Approximate values: calculated results with some random noise added.

For the segregation energy from bulk In₀.₂₅Ga₀.₇₅N of Sc_Ga or Sc_In at the In₀.₂₅Ga₀.₇₅N/GaN(0001) interface (2.85×10¹⁴ per cm²) (remark: a nearly equal site gives another shift), approximate r2SCAN yields 0.00 eV.
Within the approximate PBE0 approximation, the ε(+/0) − E_v for Al on Hf's site next to W on Hf's site in HfZrO4 (Pc, an ordered alloy) takes the value about 3.86 eV.
Within the approximate r2SCAN approximation, the work per unit area to separate the interface without relaxation for the crystalline NbZr–a-HfO₂ interface, interfacial oxygen 7 nm⁻² (remark: a learned potential made the glass) takes the value 2.68 J/m^2.
With the approximate HSE06 functional, the total energy with the impurity replacing N in the first atomic layer of In₀.₂₅Ga₀.₇₅N minus that with it at the main interface site for O_N at the In₀.₂₅Ga₀.₇₅N/GaN(0001) interface (2.85×10¹⁴ per cm²) works out to about -0.02 eV.
For an interfacial Si impurity occupying the Al, Ga or In site in the In₀.₅Al₀.₅P-on-In₀.₅Ga₀.₅P(001) heterostructure (0.78×10¹⁴ per cm²), approximate r2SCAN gives the segregation energy from bulk In₀.₅Ga₀.₅P as 0.05 eV.
The approximate HSE06 result for the E_c − ε(0/−) of Be on B's site next to C on N's site in BN (F-43m) is 4.13 eV.
Approximate r2SCAN (VASP, on a learned potential's structure, cutoff ev: 450, mesh ang: 32) predicts the segregation energy normalized by the number of defects for a Σ5(310) grain boundary in Cu with C in hole 1 and C in hole 2 to be about -0.6 eV.
For interstitial hydrogen diffusion in Ge (1+ charge state), the approximate HSE06 E_m (3D) is about 0.65 eV.
Approximate r2SCAN predicts the E_m (3D) for H migration by the interstitial mechanism in BN (F-43m, zinc-blende, charge -1) to be 1.5 eV.
In the approximate r2SCAN+rVV10 with HSE06 band edges description of Ama2 Sr2SnS4(010) on Pca21 HfO2(110), the valence band lineup (film measured from the substrate) is 1.11 eV.
The approximate r2SCAN result for the E_m (3D) of Sb migration by the interstitial mechanism in Y3Al5O12 (Ia-3d, garnet, charge -1) (remark: In r2SCAN a form with the displaced host atom further from the guest, or the host further rearranged, lies up to 0.4 eV below the lowest compact form; The lowest form's or the saddle's largest moves, in the smaller cell and then in HSE06, add up to over 0.8 Å, so HSE06's value is less sure) is 1.05 eV.
For C on O's site next to N on O's site in HfZrO4 (Pc, an ordered alloy) (remark: C_O–N_O(+5) may not be converged; a level of C_O–N_O may be missing), approximate HSE06 gives the E_c − ε(5+/3+) as about 3.4 eV.
In approximate HSE06 + SOC, the change in electron Schottky barrier height associated with Sn for Si in plane 3 (site 2, with 4 Si as neighbours) at a contact of amorphous Mo0.33Si0.67 on Si, sample 2 is about 0.1 eV.
Result for C on As's site next to a vacancy of As in zinc-blende AlAs (F-43m), approximate HSE06 level, metastable E_c − ε(2+/+): 1.40 eV.
